Estimates, from a fitted model

# ML-estimated lattice thermal conductivity κ_L [W/(m K)]; ML-estimated average atomic volume [Å³/atom]; ML-estimated bulk modulus [GPa]
Zn2LaSb2 2.5, 26, 59
Fe3.2Bi1.8Se7 1.6, 23, 31.8
Tb2Pd2Sn 3.0, 22, 91
FePTe 14, 16.7, 115
ZnBa2P2 (No. 36) 1.4, 29, 43.1
In2Ag2SiO6 2.3, 13.1, 128
GaK5S4 0.8, 29, 23.4
CaSiP 5.3, 22, 60
YbGe4BiTeSe6 0.9, 26, 40.6
Ta0.8373Sb0.1477S2 2.9, 21, 59
SiCuP (No. 62) 11, 17.1, 89
Bi2Zn2Yb 2.2, 27, 46.0